# Values estimated by a neural network (not calculations)

At the ML-r2SCAN level, Ba2Ga12Ge7 in P-6, No. 174 shows a formation energy per atom including spin-orbit coupling of -0.18 eV/atom.